Values estimated by a neural network for possibly hypothetical materials (not calculations)

Crystal  Method  ΦBn [eV]
Rh(001) on ScN(001) (rock salt structure)  ML-r²SCAN+rVV10 with HSE06 band edges  0.12